Machine-learning estimates, not calculations

According to ML-estimated r2SCAN+rVV10, a film of ThTe(111) on Al(100) has a work of separation of 1.97 J/m².
According to ML-estimated r2SCAN+rVV10, a film of BaGeF6(11-20) on SrMg2Bi2(10-11) has a work of separation of 0.45 J/m².